Estimated by a model fitted to DFT

In on Si's site next to a vacancy of Si in HfSiO4 in I41/amd was studied in ML-estimated DFT-HSE06, where its pair binding energy (Fermi energy at the conduction band edge, isolated defects minus complex) equals -0.99 eV.
Within ML-DFT-HSE06, As on In's site next to Zr on In's site in zinc-blende InP in F-43m is found to have a pair binding energy (As(In)[+2] + Zr(In)[+1] ⇌ (As(In)–Zr(In))[+3], isolated defects minus complex) of -0.51 eV.